Machine-learning estimates, not calculations

We ran ML-predicted HSE06 on O at a site normally held by C and Cd on the Si sublattice on neighbouring sites in 3C-SiC and found that its charge-neutral pair binding energy is 5.72 eV.